Surrogate-model predictions for possibly hypothetical materials (not calculations).

At the ML-r²SCAN level, the point defect Vac_V× in Hf₂₄VGe₁₅ in Imm2 (V-rich conditions) shows a ΔEf of 1.33 eV. At the ML-r²SCAN+U level, the point defect V_O× in Ca₇LaCuAg₁₄O₃₁ in P1 (O-rich conditions) shows a ΔEf of 0.25 eV. At the ML-r²SCAN level, the point defect V_N× in C₁₀H₁₁NTe in P1̄ (N-rich conditions) shows a ΔEf of 1.72 eV. According to ML-r²SCAN, the point defect V_Zn× in Eu₂ZnSn₃ in P6₃/mmc (Zn-rich conditions) has a ΔEf of 0.91 eV. At the ML-r²SCAN level, the point defect V_Na× in CsNa₃OsO₆ in R3̄c (Na-rich conditions) shows a ΔEf of 4.03 eV. According to ML-r²SCAN, the point defect V_Mn× in MnZn₂Ga₃ in P3̄m1 (Mn-rich conditions) has a ΔEf of 0.74 eV. At the ML-r²SCAN level, a neutral Ni vacancy in HfZrNiRh in F-43m (Ni-rich) shows a ΔEf of 0.96 eV. At the ML-r²SCAN level, the point defect V_Sr× in SrCaPd₂Ga₂ in I4̄ (Sr-rich conditions) shows a ΔEf of 2.64 eV. According to ML-r²SCAN, a neutral O vacancy in Nb5P5S8O12 in Pca21 (O-rich) has a ΔEf of 4.35 eV. At the ML-r²SCAN+rVV10 level, the point defect V_Cu× in CaLa₂Cu₂Te₂S₃ in P1̄ (Cu-rich conditions) shows a ΔEf of 0.32 eV. According to ML-r²SCAN, the point defect Vac_V× in ZnTa₂(V₂O₇)₃ in P2₁/c (V-rich conditions) has a ΔEf of 11.42 eV. According to ML-r²SCAN, the point defect V_Os× in Sr₃Os₂O₇ in I4/mmm (Os-rich conditions) has a ΔEf of 0.10 eV. According to ML-r²SCAN, the point defect V_O× in Al₂YMn₃O₈ in R3̄m (O-rich conditions) has a ΔEf of 4.82 eV. At the ML-r²SCAN level, a neutral O vacancy in FeB3O6 in P-42m (O-rich) shows a ΔEf of 4.34 eV. According to ML-r²SCAN+rVV10, the point defect V_Cl× in GaCu₅Re₃Cl₁₈ in P1̄ (Cl-rich conditions) has a ΔEf of 2.58 eV. According to ML-r²SCAN+rVV10, the point defect V_Nd× in Nd₄PtSe₃ in Cmmm (Nd-rich conditions) has a ΔEf of 2.94 eV. At the ML-r²SCAN+rVV10 level, the point defect V_O× in TbCd₂AsO₂ in P3̄m1 (O-rich conditions) shows a ΔEf of 5.02 eV. According to ML-HSE, a neutral O vacancy in Mg2HgO3 in R-3m (O-rich) has a ΔEf of 2.70 eV. According to ML-r²SCAN, the point defect V_La× in LaFeSn in P2₁/c (La-rich conditions) has a ΔEf of 2.89 eV. According to ML-r²SCAN, the point defect V_O× in Sr₃Sc₂O₅Te in P4/mmm (O-rich conditions) has a ΔEf of 6.71 eV. According to ML-r²SCAN, the point defect V_Cu× in HoAuCu in Imma (Cu-rich conditions) has a ΔEf of 0.99 eV. According to ML-r²SCAN, a neutral O vacancy in SrBiMn2O6 in Cm (O-rich) has a ΔEf of 2.67 eV. At the ML-r²SCAN level, the point defect V_Se× in Al₅As₃Se₃ in Pmm2 (Se-rich conditions) shows a ΔEf of 2.90 eV. According to ML-r²SCAN, the point defect Vac_V× in Rh₂VIn in I4/mmm (V-rich conditions) has a ΔEf of 1.72 eV.